Calculated results with some random noise added

polar orthorhombic hafnium dioxide (Pca2$_1$, No. 29), ($\mathrm{Ti_{Hf}}$–$\mathrm{Zr_{Hf}}$) defect complex by approximate HSE06 hybrid DFT => binding energy (positive if they attract) (Ti_Hf(-2) + Zr_Hf(0) → Ti_Hf–Zr_Hf(-2)) 0.14 eV